Estimated by a model fitted to DFT

compound, space group, case, theory, remark, result
hafnon (HfSiO4), -, La_Hf-Mn_Hf complex, ML-estimated HSE06, shallow levels aren't counted, position of the +1/0 level above the VBM 0.57 eV
InGaZnO4, P2/m, "Sn-on-In substitution with a single In atom replacing Zn as its nearest neighbour, an ordered alloy", ML-predicted HSE06, -, binding energy (positive if they attract) (between neutral defects) -0.33 eV